Estimated by a model fitted to DFT

With ML-r2SCAN+rVV10, we obtain for the Rh (111)/ilmenite-structured ZnTiO3 (10−14) interface (remark: this method failed a lab check: a work of adhesion's change between two substrates) a work of separation of 1.39 J m-2.
Calculations on SmSI (0001) on a tetragonal BaTiO3 (100) substrate with ML-r2SCAN+rVV10 yield a work of separation of 0.38 J m-2.